Surrogate-model predictions

TaTe4 (100) covered by V3B4 (001) by surrogate r2SCAN+rVV10 -> interfacial work of separation 2.23 J m-2
Si (100) covered by PtAl (100) by surrogate r2SCAN+rVV10 (remark: this method failed a lab check: work of separation) -> interfacial work of separation 2.18 J m-2
Ba2SnO4 (001) covered by BiInO3 (110) by surrogate r2SCAN+rVV10 -> interfacial work of separation 0.83 J m-2
Ti2GaN (0001) covered by PtTe (0001) by surrogate r2SCAN+rVV10 -> interfacial work of separation 2.67 J m-2
MgTiO3 (01-12) covered by ZrSe3 (001) by surrogate r2SCAN+rVV10 -> interfacial work of separation 0.4 J m-2
ZnF2 (101) covered by RbLuO2 (0001) by surrogate r2SCAN+rVV10 -> interfacial work of separation 0.44 J m-2
RbHoO2 (10-14) covered by HgIn (10-14) by surrogate r2SCAN+rVV10 (remark: this method failed a lab check: work of separation) -> interfacial work of separation 0.67 J m-2
Pm-3m ThTe(110) on P4/mmm MnIr(112) by surrogate r2SCAN+rVV10 -> interfacial work of separation 3.57 J m-2
CsS (011) covered by LuNbO4 (110) by surrogate r2SCAN+rVV10 -> interfacial work of separation 0.96 J m-2
trigonal SiO2 (10-11) covered by cubic C (110) by surrogate r2SCAN+rVV10 -> interfacial work of separation 2.36 J m-2
CuCl (111)A covered by Cu (110) by surrogate r2SCAN+rVV10 (remark: this method failed a lab check: work of separation) -> interfacial work of separation 0.61 J m-2
tetragonal MoO2 (101) covered by WTe2 (001) by surrogate r2SCAN+rVV10 -> interfacial work of separation 0.59 J m-2
Ba3P14 (010) covered by AuSn4 (010) by surrogate r2SCAN+rVV10 (remark: this method failed a lab check: work of separation) -> interfacial work of separation 0.47 J m-2
I4/mcm Fe2B(101) on Pm-3m BaSnO3(100) by surrogate r2SCAN+rVV10 (remark: this method failed a lab check: work of separation) -> interfacial work of separation 1.8 J m-2
Pm-3m SrHg(110) on I-42d CuAlSe2(101) by surrogate r2SCAN+rVV10 (remark: this method failed a lab check: work of separation) -> interfacial work of separation 1.23 J m-2
tetragonal MoO2 (001) covered by DyH2 (110) by surrogate r2SCAN+rVV10 -> interfacial work of separation 2.54 J m-2
Pt3Si (11-1) covered by TaS2 (0001) by surrogate r2SCAN+rVV10 -> interfacial work of separation 1.68 J m-2
Fd-3m La2Hf2O7(110) on F-43m BeSe(110) by surrogate r2SCAN+rVV10 -> interfacial work of separation 1.06 J m-2
NaTlO2 (10-14) covered by Cu3Sn (001) by surrogate r2SCAN+rVV10 (remark: this method failed a lab check: work of separation) -> interfacial work of separation 0.81 J m-2
Cu3TaTe4 (110) covered by AlAs (110) by surrogate r2SCAN+rVV10 -> interfacial work of separation 0.72 J m-2
K2O (111) covered by Ta2C (0001) by surrogate r2SCAN+rVV10 (remark: this method failed a lab check: work of separation) -> interfacial work of separation 0.66 J m-2
P4/mmm FePt(001) on Pa-3 PtAs2(100) by surrogate r2SCAN+rVV10 (remark: this method failed a lab check: work of separation) -> interfacial work of separation 3.07 J m-2
CoSn (0001) covered by CoSi2 (110) by surrogate r2SCAN+rVV10 -> interfacial work of separation 4.04 J m-2
Na2Se (110) covered by LaH2 (110) by surrogate r2SCAN+rVV10 (remark: this method failed a lab check: work of separation) -> interfacial work of separation 0.65 J m-2
W2C (010) covered by MgAg (100) by surrogate r2SCAN+rVV10 -> interfacial work of separation 3.05 J m-2
NdGa2 (0001) covered by rock-salt NbN (100) by surrogate r2SCAN+rVV10 -> interfacial work of separation 1.96 J m-2
Hf (10-10) covered by TmIn3 (110) by surrogate r2SCAN+rVV10 -> interfacial work of separation 2.74 J m-2
Mg2GeO4 (110) covered by AcH2 (110) by surrogate r2SCAN+rVV10 (remark: this method failed a lab check: work of separation) -> interfacial work of separation 2.47 J m-2
FeRh (110) covered by TaO2 (110) by surrogate r2SCAN+rVV10 -> interfacial work of separation 1.91 J m-2
BaPd (010) covered by TiB2 (10-11) by surrogate r2SCAN+rVV10 -> interfacial work of separation 1.43 J m-2
VNi3 (001) covered by PdGa (100) by surrogate r2SCAN+rVV10 -> interfacial work of separation 3.74 J m-2
Fd-3m Ge(110) on P63/mmc SrAgP(10-10) by surrogate r2SCAN+rVV10 -> interfacial work of separation 1.19 J m-2